| formula | theory | free energy of solute segregation to grain boundaries [eV] |
|---|---|---|
| Pd in Au at 550 K | ML-r2SCAN meta-GGA | -0.06 |
| Be impurity in Cu at T = 700 K | ML-r2SCAN meta-GGA | -0.40 |
| Ti impurity in Pd at T = 700 K | ML-r2SCAN meta-GGA | -0.01 |
| C impurity in Al at T = 900 K | ML-r2SCAN meta-GGA | -0.45 |
| Ta impurity in Ti at T = 450 K | ML-r2SCAN meta-GGA | -0.21 |
| N impurity in Au at T = 550 K | ML-r2SCAN meta-GGA | -0.34 |
| Ga impurity in Al at T = 700 K | ML-r2SCAN meta-GGA | -0.24 |
| Mn impurity in Cu at T = 800 K | ML-r2SCAN meta-GGA | -0.23 |